Ir3Sc [Pm-3m], (221) surface
functional: ML-r2SCAN
surface formation energy: 2.42 J m⁻²

GaTe3As2P [P1], (10-1) surface
functional: ML-r2SCAN+rVV10
surface formation energy: 0.35 J m⁻²